Estimated by a model fitted to DFT

At the ML-predicted r²SCAN+rVV10 level, bcc W(111) on hexagonal Cr2AlC(0001) shows a work of separation (WoS) of 4.99 J/m2.
According to ML-predicted r²SCAN+rVV10, B2 PrMg(110) on C15 ScNi2(110) has a work of separation (WoS) of 2.99 J/m2.
At the ML-predicted r²SCAN+rVV10 level, fcc Cu(110) on rhombohedral Sb(01-15) shows a work of separation (WoS) of 1.71 J/m2.
According to ML-predicted r²SCAN+rVV10, cubic YB6(111) on cubic NdB6(111) has a work of separation (WoS) of 2.96 J/m2.
At the ML-predicted r²SCAN+rVV10 level, trigonal CaCd2Sb2(01-11) on monoclinic Ca3V2O8(100) shows a work of separation (WoS) of 0.58 J/m2.
At the ML-predicted r²SCAN+rVV10 level, trigonal ZrTe2(0001) on cubic GaAs(111)A (remark: this method failed a lab check: work of separation) shows a work of separation (WoS) of 0.5 J/m2.
According to ML-predicted r²SCAN+rVV10, C2/m Ni3Sn4(100) on Pbam Y4C5(010) has a work of separation (WoS) of 2.66 J/m2.
At the ML-predicted r²SCAN+rVV10 level, the CuPd(110)/rhombohedral MoB2-type MoB2(01−12) interface (remark: this method has passed no lab check, and failed one on pairs that react) shows an interfacial cleavage energy of 3.49 J/m2.
According to ML-predicted r²SCAN+rVV10, tetragonal BaWO4(001) on orthorhombic SiS2(010) has a work of separation (WoS) of 0.34 J/m2.
At the ML-predicted r²SCAN+rVV10 level, L-Mg2NF(100) on tetragonal PbTiO3(100) shows a work of separation (WoS) of 1.69 J/m2.
At the ML-predicted r²SCAN+rVV10 level, cubic ZrRh3(110) on cubic Yb(111) shows a work of separation (WoS) of 3.35 J/m2.
At the ML-predicted r²SCAN+rVV10 level, Pm-3n Nb3Ge(110) on P-4m2 InGaSb2(100) [zincblende (110)] (remark: this method failed a lab check: work of separation) shows a work of separation (WoS) of 3.02 J/m2.
At the ML-predicted r²SCAN+rVV10 level, rutile RuO2(100) on monoclinic Ga2Se3(010) (remark: this method failed a lab check: work of separation) shows a work of separation (WoS) of 0.73 J/m2.
According to ML-predicted r²SCAN+rVV10, the Bi(0001)/Mg-terminated aluminium diboride-type MgB2(0001) interface (remark: this method has passed no lab check, and failed one on pairs that react) has an interfacial cleavage energy of 0.98 J/m2.
According to ML-predicted r²SCAN+rVV10, orthorhombic K2PtS2(001) on hexagonal MgTe(10-10) has a work of separation (WoS) of 0.26 J/m2.
At the ML-predicted r²SCAN+rVV10 level, cubic LaNi2(110) on hcp Os(0001) shows a work of separation (WoS) of 4 J/m2.
According to ML-predicted r²SCAN+rVV10, P6/mmm LaGa2(10-11) on Pm-3m YbHg(110) has a work of separation (WoS) of 1.88 J/m2.
At the ML-predicted r²SCAN+rVV10 level, cubic SrHg(100) on orthorhombic KO(111) (remark: this method failed a lab check: work of separation) shows a work of separation (WoS) of 0.42 J/m2.
At the ML-predicted r²SCAN+rVV10 level, P-62m Pt2Ge(11-21) on P63/mmc Cr2AlC(0001) shows a work of separation (WoS) of 4.38 J/m2.
At the ML-predicted r²SCAN+rVV10 level, rhombohedral GeTe(11-20) on orthorhombic Rb2PtS2(011) shows a work of separation (WoS) of 0.35 J/m2.
According to ML-predicted r²SCAN+rVV10, the AgMg(110)/rock salt-type KCl(001) interface (remark: this method failed a lab check: a work of adhesion's change between two substrates) has an interfacial cleavage energy of 0.34 J/m2.
At the ML-predicted r²SCAN+rVV10 level, P63/mmc WB2(0001) on Pnma PtSi(100) shows a work of separation (WoS) of 4.46 J/m2.
According to ML-predicted r²SCAN+rVV10, Ba(110) on TaC(001) (rock salt structure) (remark: this method has passed no lab check, and failed one on pairs that react) has an interfacial cleavage energy of 1.35 J/m2.
At the ML-predicted r²SCAN+rVV10 level, Fm-3m Rh2P(110) on Pnma ZrGe(110) shows a work of separation (WoS) of 3.16 J/m2.